Estimated by a model fitted to DFT

{"compound": "sinoite (disilicon dinitride oxide)", "system": "Ag_Si-Cd_Si associate", "method": "ML-predicted HSE06", "association energy (Ag_Si²⁻ + Cd_Si²⁻ -> (Ag_Si–Cd_Si)⁴⁻, positive means attraction) [eV]": -1.44}
{"compound": "α-quartz silicon dioxide", "space_group": "No. 154", "system": "Cuᵢ-Kᵢ associate", "method": "ML-estimated HSE06", "association energy (E_F at midgap, positive means attraction) [eV]": -0.91}
{"compound": "monoclinic ZrO2", "space_group": "P21/c", "system": "interstitial H next to interstitial Ni", "method": "estimated HSE06", "association energy (Fermi level at the host's own trapped hole's level, positive means attraction) [eV]": -0.88}
{"compound": "gallium(III) antimonide (GaSb)", "system": "N_Sb-V_Ga associate", "method": "surrogate HSE06", "association energy (E_F at the VBM, positive means attraction) [eV]": 0.36}
{"compound": "zinc-blende GaAs", "space_group": "F-43m", "system": "Al on Ga's site next to In on Ga's site", "method": "ML-estimated HSE06", "association energy (Al_Ga⁰ + In_Ga⁰ -> (Al_Ga–In_Ga)⁰, positive means attraction) [eV]": -0.01}
{"compound": "zinc(II) oxide (ZnO)", "system": "Si_Zn-Crᵢ associate", "method": "estimated HSE06", "association energy (neutral pair from neutral constituents, positive means attraction) [eV]": 0.19}
{"compound": "dicopper oxide (Cu₂O)", "space_group": "No. 224", "system": "Si_Cu-Ti_Cu associate", "method": "ML-predicted HSE06", "association energy (neutral pair from neutral constituents, positive means attraction) [eV]": 0.77}
{"compound": "zinc blende SiGe", "system": "Sn_Ge-Oᵢ associate, ordered arrangement of the alloy atoms", "method": "ML-predicted HSE06", "association energy (E_F at the CBM, positive means attraction) [eV]": 0.02}
{"compound": "aluminium nitride (AlN)", "system": "Ca_Al-Sc_Al associate", "method": "ML-HSE06", "association energy (E_F at the CBM, positive means attraction) [eV]": -0.04}
{"compound": "monoclinic gallia", "system": "Ba_Ga-La_Ga associate", "method": "estimated HSE06", "association energy (neutral pair from neutral constituents, positive means attraction) [eV]": 0.38}
{"compound": "gallium(III) phosphide (GaP)", "system": "In_Ga-V_Ga associate", "method": "ML-HSE06", "association energy (In_Ga⁰ + V_Ga²⁻ -> (In_Ga–V_Ga)²⁻, positive means attraction) [eV]": 0.16}
{"compound": "diamond cubic Si", "space_group": "Fd-3m", "system": "As on Si's site next to B on Si's site", "method": "ML-estimated HSE06", "association energy (As_Si¹⁺ + B_Si¹⁻ -> (As_Si–B_Si)⁰, positive means attraction) [eV]": 0.37}
{"compound": "cubic yttrium(III) oxide", "system": "Cd_Y-La_Y associate", "method": "ML-HSE06", "association energy (Cd_Y⁰ + La_Y⁰ -> (Cd_Y–La_Y)⁰, positive means attraction) [eV]": 0.23}
{"compound": "MgO", "space_group": "Fm-3m", "system": "Sn on Mg's site next to interstitial Co", "method": "ML-predicted HSE06", "association energy (Sn_Mg⁰ + Coᵢ¹⁻ -> (Sn_Mg–Coᵢ)¹⁻, positive means attraction) [eV]": 0.98}
{"compound": "indium gallium zinc oxide (InGaZnO₄)", "space_group": "No. 10", "system": "As_O-V_Zn associate, ordered arrangement of the alloy atoms", "method": "ML-predicted HSE06", "association energy (As_O³⁺ + V_Zn⁰ -> (As_O–V_Zn)³⁺, positive means attraction) [eV]": 5.62}
{"compound": "baddeleyite-type hafnium dioxide", "system": "Al_Hf-Feᵢ associate", "method": "ML-predicted HSE06", "association energy (neutral pair from neutral constituents, positive means attraction) [eV]": 3.86}